- Sr2AgZnF8 (P-1): ML-DFT (r2SCAN) formation energy from the elements -3.05 eV atom⁻¹
- bcc W, dilute limit of Si doping: ML-DFT (r2SCAN) solution energy relative to the elemental solute 0.53 eV
- zinc chloride (ZnCl2) (#164), lanthanum replacing chlorine (La_Cl): an ML model of the study of a defect (r2SCAN+rVV10, against HSE06's band edges) (remark: further charges may be stable) formation energy of the defect with the Fermi level at mid-gap, under growth conditions that favour it 2.75 eV
- Gd3Sc2Co9BiB8 (#187): ML-DFT (r2SCAN) formation energy from the elements -0.43 eV atom⁻¹
- BaEu2CuO5 (Pnma): ML-DFT (r2SCAN) hole effective mass mp* 4.8 mₑ
- a-(Y2O3)0.621(Sc2O3)0.272(B2O3)0.049(HfO2)0.058: ML-r2SCAN with HSE06's shift (remark: a learned potential made the glass; this method failed a lab check) estimated optical gap E_opt from Tauc extrapolation 5.38 eV
- amorphous Ta29S49Se22: ML-r2SCAN+rVV10 (remark: a learned potential made the glass) formation energy E_f -0.90 eV atom⁻¹
- NaLiMg4In2Te8 (#6): ML-hybrid DFT (HSE06) estimated bandgap 2.10 eV